At the ML-HSE level, TmNa$_{3}$Si$_{2}$O$_{7}$ in #193 (remark: 4f levels left out) shows an estimated band gap of 5.2 eV.
According to ML-HSE, ZrBa$_{2}$O$_{3}$ in #71 has an estimated band gap of 0.0 eV.